Compound & Space group & Functional & Remark & Result \\
\hline
W2Zr4S13 & C2/m & ML-r2SCAN+rVV10 & - & modulus of rigidity 21.2 GPa \\
TaNi$_2$–GaN(000-1) interface & - & ML-r2SCAN with HSE06 band edges & this method failed a lab check & n-SBH 0.96 eV \\